{"formula": "Sr3GeO5", "sg": "I4/mcm", "xc": "ML-DFT-r2SCAN", "electron effective mass [m₀]": 0.41}
{"formula": "Zr8CN2", "sg": "C2/m", "xc": "ML-DFT-r2SCAN", "rigidity modulus [GPa]": 66}
{"formula": "Sr4TiSiO8", "sg": "R3m", "xc": "ML-DFT-HSE06", "predicted band gap [eV]": 4.89}
{"formula": "Cu3Sc2AlO6 (copper scandium aluminum oxide)", "sg": "Fdd2", "xc": "ML-DFT-r2SCAN", "electron effective mass [m₀]": 0.90}
{"formula": "Sr2Ca6Ni9Sn20Ir3(001) surface", "sg": "I-4m2", "xc": "ML-DFT-r2SCAN", "γ_surf [J m⁻²]": 0.81}
{"formula": "NiPt2S3 (nickel platinum sulfide)", "sg": "I-4m2", "case": "(001)-oriented surface", "xc": "ML-r2SCAN+D4", "γ_surf [J m⁻²]": 0.95}
{"formula": "P63/mmc thallium(10-10)/I41/a strontium tungstate (001) interface", "xc": "ML-r2SCAN+rVV10", "remark": "this method failed a lab check", "W_sep [J m⁻²]": 0.35}
{"formula": "ZnMgTe2", "sg": "P-4m2", "xc": "ML-DFT-r2SCAN", "electronic contribution to the dielectric constant from r2SCAN": 6.23}